Machine-learning estimates, not calculations

We ran estimated DFT-HSE06 on Al on C's site next to Pd on C's site in 4H-SiC (P63mc) (remark: shallow levels aren't counted) and found that its trap level E_t − E_v (2+/3+) is 0.07 eV.

When the fluorine–iodine complex (F_O–I_O) in monoclinic hafnium dioxide (P21/c, #14) is calculated with ML-estimated DFT-HSE06, the E_b for F_O[+] + I_O[+] → (F_O-I_O)[2+] (> 0 is attractive) is 0.18 eV.

When the arsenic–yttrium complex (As_O–Y_Al) in alpha-aluminium oxide (R-3c, #167) is calculated with ML-estimated DFT-HSE06 (remark: shallow levels aren't counted), the trap level E_t − E_v (4+/5+) is 0.58 eV.

When the iron–oxygen complex (Fe_Si–O_i) in beta-trisilicon tetranitride is calculated with ML-predicted DFT-HSE06 (remark: shallow levels aren't counted), the trap level E_t − E_v (-/0) is 1.37 eV.

We ran ML-DFT-HSE06 on the carbon–fluorine complex (C_N–F_N) in alpha-gallium(III) nitride and found that its E_b for Fermi level in the middle of the gap (> 0 is attractive) is 1.12 eV.

We ran ML-estimated DFT-HSE06 on Re on Mg's site next to interstitial N in MgO (Fm-3m) and found that its E_b for neutral defects (> 0 is attractive) is 3.15 eV.

We ran ML-DFT-r2SCAN on iron interstitial migration in cuprite dicopper oxide (neutral) and found that its migration barrier is 0.51 eV.

We ran estimated DFT-HSE06 on the aluminum–nitrogen complex (Al_Si–N_i) in c-elemental silicon and found that its E_b for Fermi level in the middle of the gap (> 0 is attractive) is 1.07 eV.